Estimated by a model fitted to DFT

Task: estimate the estimated r2SCAN+rVV10 result for Sb₂Se₃(101)/BaMgF₄(010).
Answer: work of separation 0.2 J/m²

Task: estimate the estimated r2SCAN+rVV10 result for the V-ended A15-structured V₃Si(111)/Ti(0001) interface (remark: this method has passed no lab check, and failed one on pairs that react).
Answer: work of separation 4.44 J/m²

Task: estimate the estimated r2SCAN+rVV10 result for Fm-3m Pd(100) on Fm-3m Rh(100).
Answer: work of separation 5.14 J/m²

Task: estimate the estimated r2SCAN+rVV10 result for K₂SnCl₆(110)/Sr₄As₂O(001).
Answer: work of separation 0.64 J/m²

Task: estimate the estimated r2SCAN+rVV10 result for LaNbO₄(110)/ZnSb(001).
Answer: work of separation 0.4 J/m²

Task: estimate the estimated r2SCAN+rVV10 result for KBrO₃(112̄0)/t-HfO₂(101).
Answer: work of separation 0.59 J/m²

Q: What does estimated r2SCAN+rVV10 give for NaTlO₂(101̄4)/AgScO₂(011̄2)?
A: The work of separation is 1.33 J/m².

Task: estimate the estimated r2SCAN+rVV10 result for NdZn(110)/Sr₂GeSe₄(100) (remark: this method failed a lab check: work of separation).
Answer: work of separation 1.36 J/m²

Q: What does estimated r2SCAN+rVV10 give for W₅Si₃(110)/ZnWO₄(010) (remark: this method failed a lab check: work of separation)?
A: The work of separation is 1.47 J/m².

Task: estimate the estimated r2SCAN+rVV10 result for Mn₂Au(001)/As(0001).
Answer: work of separation 2.24 J/m²

Task: estimate the estimated r2SCAN+rVV10 result for WSi₂(001)/TaRu(111).
Answer: work of separation 4.83 J/m²

Task: estimate the estimated r2SCAN+rVV10 result for Ir₂P(110)/Na(110).
Answer: work of separation 1.94 J/m²

Task: estimate the estimated r2SCAN+rVV10 result for CaCd₂P₂(0001)/Sc₂Si₂O₇(110).
Answer: work of separation 0.6 J/m²

Q: What does estimated r2SCAN+rVV10 give for Hf₅Si₃(0001)/HfIr₃(100)?
A: The work of separation is 5.43 J/m².

Task: estimate the estimated r2SCAN+rVV10 result for F-43m GaAs(100) on R-3m RbTmO2(0001).
Answer: work of separation 0.4 J/m²

Q: What does estimated r2SCAN+rVV10 give for Mo(110)/YF₃(010) (remark: this method failed a lab check: work of separation)?
A: The work of separation is 0.73 J/m².